Ag2EuF10K2 (space group C2/m) | ML-r²SCAN | estimated band gap 0.00 eV
O6S2SrZn (space group P21/c) | ML-r²SCAN (remark: without LO-TO splitting) | highest zone-center phonon frequency 1087 cm⁻¹
Ni2Pd2Pt5 (space group I4/mmm) | ML-r²SCAN | shear modulus 84 GPa
Au2Ru3Y7Zn9 (space group I-4) | ML-r²SCAN | formation energy -0.45 eV per atom
ZnCdSe (Zn content 50%)/GaAsSb (Sb content 93.75%) heterojunction, pseudomorphic on InP(001) | ML-HSE06 + spin-orbit coupling (remark: this method failed a lab check) | hole barrier from the first layer into the second -1.65 eV
F-43m BAs(110) on P21/c LaVO4(001) | ML-r2SCAN+rVV10 (remark: this method failed a lab check) | work of separation 0.86 J/m²
non-crystalline B–Si–Al–O–N (15 at.% B, 12.6 at.% Si, 11.8 at.% Al, 50.9 at.% O and 9.7 at.% N) | ML-r2SCAN+rVV10 (remark: a learned potential made the glass) | Young's modulus 82 GPa
SrPdO3 (space group P63cm), at 300 K | ML-r²SCAN | isotopically pure lattice thermal conductivity 17.1 W/(m K)
B7CLi2Si5 (space group P42/nmc) | ML-HSE06 with spin-orbit coupling | estimated band gap 0.66 eV
Ga4NbRb4S18V3 (space group Pm) | ML-r2SCAN+rVV10 | mean electron effective mass 6.1 electron masses
Cd2NaScSe2Te2 (space group P-3m1), (10-12) slab | ML-r2SCAN+rVV10 | surface energy 0.46 J/m²
Bi7FeSb24Se48 (space group Cm) | ML-HSE | electronic permittivity 13.7
AsFMgO4Sr (space group C2/c), (001) slab, from the bulk band edges | ML-HSE | ionization potential 8.07 eV
AlGaS3 (space group Cc) | ML-r²SCAN | bulk modulus 36.6 GPa
Y5Ta4Co2TeS6 (space group I4/mcm) | ML-r2SCAN+rVV10 (remark: without LO-TO splitting) | highest zone-center phonon frequency 376 cm⁻¹
I4/mmm Sr4P2O(001) on Pnna GeAsSe(001), fit 2 | ML-r2SCAN+rVV10 (remark: this method failed a lab check) | work of separation 0.49 J/m²